Q: What does ML-r²SCAN give for Gd$_{2}$Ge$_{2}$O$_{7}$ in P4$_{1}$2$_{1}$2 (T/K = 300)?
A: The lattice contribution to the thermal conductivity with 100 nm grains is 2.3 W/mK.

Task: estimate the ML-r²SCAN result for IrPSe in Pca2$_{1}$ (T/K = 300).
Answer: lattice contribution to the thermal conductivity with 100 nm grains 14 W/mK

Q: What does ML-r²SCAN give for ErKO$_{2}$ in R$\bar{3}$m (T/K = 300)?
A: The lattice contribution to the thermal conductivity with 100 nm grains is 7 W/mK.

Task: estimate the ML-r²SCAN result for Ba$_{2}$CdSc$_{2}$O$_{6}$ in C2/m (T/K = 300).
Answer: lattice contribution to the thermal conductivity with 100 nm grains 2.7 W/mK

Q: What does ML-r2SCAN+rVV10 give for Zr$_{8}$Te$_{9}$Se$_{4}$S$_{3}$ in C2 (T/K = 300)?
A: The lattice contribution to the thermal conductivity with 100 nm grains is 2.3 W/mK.

Q: What does ML-r2SCAN+rVV10 give for AgLiIn2Te2Se2 in C2 (at 300 K)?
A: The lattice contribution to the thermal conductivity with 100 nm grains is 1.0 W/mK.

Q: What does ML-r²SCAN give for ZnBa$_{6}$CaO$_{8}$ in Pnma (T/K = 300)?
A: The lattice contribution to the thermal conductivity with 100 nm grains is 1.2 W/mK.

Q: What does ML-r2SCAN+U give for Ra3NiNb2O9 in P-3m1 (at 300 K)?
A: The lattice contribution to the thermal conductivity with 100 nm grains is 3.4 W/mK.

Q: What does ML-r²SCAN give for Al$_{6}$Sr$_{4}$O$_{12}$Te in I$\bar{4}$3m (T/K = 300)?
A: The lattice contribution to the thermal conductivity with 100 nm grains is 1.7 W/mK.

Task: estimate the ML-r²SCAN result for Ti$_{2}$Mg$_{3}$Ca$_{3}$O$_{10}$ in P4$_{2}$22 (T/K = 300).
Answer: lattice contribution to the thermal conductivity with 100 nm grains 3.4 W/mK

Q: What does ML-r2SCAN+rVV10 give for CsCl in Pm-3m (at 300 K)?
A: The lattice contribution to the thermal conductivity with 100 nm grains is 1.2 W/mK.

Q: What does ML-r2SCAN+U give for Nd3MoO7 in Pmn21 (at 300 K)?
A: The lattice contribution to the thermal conductivity with 100 nm grains is 1.7 W/mK.

Task: estimate the ML-r²SCAN result for Cu3ZnV4O14 in P1 (at 300 K).
Answer: lattice contribution to the thermal conductivity with 100 nm grains 1.4 W/mK

Task: estimate the ML-r2SCAN+rVV10 result for Si4Sn2TeSe7 in P21/m (at 300 K).
Answer: lattice contribution to the thermal conductivity with 100 nm grains 0.7 W/mK

Task: estimate the ML-r²SCAN result for Al$_{2}$ZnAg$_{2}$S$_{5}$ in Cm (T/K = 300).
Answer: lattice contribution to the thermal conductivity with 100 nm grains 1.2 W/mK

Task: estimate the ML-r²SCAN result for BeZnSe$_{2}$ in I$\bar{4}$2d (T/K = 300).
Answer: lattice contribution to the thermal conductivity with 100 nm grains 7 W/mK

Task: estimate the ML-r2SCAN+U result for WNi$_{2}$BaO$_{6}$ in Cm (T/K = 300).
Answer: lattice contribution to the thermal conductivity with 100 nm grains 1.9 W/mK

Q: What does ML-r2SCAN+U give for FeCo$_{2}$O$_{4}$ in Imma (T/K = 300)?
A: The lattice contribution to the thermal conductivity with 100 nm grains is 13 W/mK.

Q: What does ML-r²SCAN give for CsCdP3O9 in Pnma (at 300 K)?
A: The lattice contribution to the thermal conductivity with 100 nm grains is 0.7 W/mK.

Q: What does ML-r²SCAN give for NdCd$_{2}$CuS$_{4}$ in I$\bar{4}$2m (T/K = 300)?
A: The lattice contribution to the thermal conductivity with 100 nm grains is 1.6 W/mK.

Task: estimate the ML-r²SCAN result for TbPO4 in I41/amd (at 300 K).
Answer: lattice contribution to the thermal conductivity with 100 nm grains 9 W/mK

Task: estimate the ML-r²SCAN result for SnBa$_{6}$O$_{8}$ in Fm$\bar{3}$m (T/K = 300).
Answer: lattice contribution to the thermal conductivity with 100 nm grains 1.5 W/mK

Task: estimate the ML-r2SCAN+rVV10 result for Pb$_{4}$AgO$_{4}$Br in Pbca (T/K = 300).
Answer: lattice contribution to the thermal conductivity with 100 nm grains 0.8 W/mK

Q: What does ML-r²SCAN give for Na2CdPt2O6 in C2/m (at 300 K)?
A: The lattice contribution to the thermal conductivity with 100 nm grains is 6 W/mK.

Task: estimate the ML-r2SCAN+rVV10 result for GeSe$_{2}$F$_{12}$ in Pnnm (T/K = 300).
Answer: lattice contribution to the thermal conductivity with 100 nm grains 0.7 W/mK

Task: estimate the ML-r²SCAN result for Zn$_{2}$BeAs$_{2}$ in P$\bar{3}$m1 (T/K = 300).
Answer: lattice contribution to the thermal conductivity with 100 nm grains 1.9 W/mK

Task: estimate the ML-r2SCAN+U result for BaCoSi$_{2}$SnS$_{7}$ in Cmc2$_{1}$ (T/K = 300).
Answer: lattice contribution to the thermal conductivity with 100 nm grains 0.7 W/mK

Q: What does ML-r2SCAN+U give for NbFe$_{3}$Sr$_{3}$Ge$_{2}$O$_{14}$ in P321 (T/K = 300)?
A: The lattice contribution to the thermal conductivity with 100 nm grains is 1.1 W/mK.

Q: What does ML-r²SCAN give for Ti$_{5}$Zn$_{3}$Sb$_{6}$W$_{2}$O$_{28}$ in Pbcm (T/K = 300)?
A: The lattice contribution to the thermal conductivity with 100 nm grains is 1.5 W/mK.

Q: What does ML-r²SCAN give for Sr₂Cu(BO₃)₂ in Pm, #6 (at 300 K)?
A: The lattice contribution to the thermal conductivity with 100 nm grains is 2.1 W/mK.

Q: What does ML-r²SCAN give for AgSrAs in P6$_{3}$/mmc (T/K = 300)?
A: The lattice contribution to the thermal conductivity with 100 nm grains is 2.0 W/mK.

Task: estimate the ML-r²SCAN result for HgCN2 in Pna21 (at 300 K).
Answer: lattice contribution to the thermal conductivity with 100 nm grains 1.0 W/mK